compound	symmetry	theory	predicted onset above band gap [eV]
Mg2MnI6	P-31m	ML-r2SCAN+U+rVV10 shifted to the HSE06 gap	0.289